* Cu3PSe2O2 in C2, interstitial Cs: an ML model of the study of a defect (r2SCAN, against HSE06's band edges) (remark: further charges may be stable) defect formation enthalpy at mid-gap EF under the growth conditions most favourable to the defect 4.21 eV
* LiYUSe4 in P1: ML-r2SCAN meta-GGA high-frequency dielectric constant 7.06
* tetragonal Cu2Pd5Mn in I4/mmm: ML-r2SCAN meta-GGA rigidity modulus 56 GPa
* wurtz-stannite Cu2ZnSiS4(110)/cubic Ar(110) interface: ML-r2SCAN+rVV10 with HSE06 band edges valence-band offset (Cu2ZnSiS4 minus Ar) 5.56 eV
* Ba3NdRu2O9 in P63/m: ML-r2SCAN+U hole effective mass 9.9 mₑ
* interface of AlAs with Si0.8125Ge0.1875, strained to Si0.625Ge0.375 (001): ML-HSE06 + SOC (remark: this method failed a lab check) valence-band offset (AlAs minus Si0.8125Ge0.1875) -0.36 eV
* ZrSiO4(100) (zircon structure)–Cu3Au(111) interface: ML-r2SCAN+rVV10 with HSE06 band edges n-type barrier height 2.11 eV
* non-crystalline (Lu2O3)0.504(HfO2)0.496: ML-r2SCAN meta-GGA (remark: a learned potential made the glass) static dielectric constant 16.5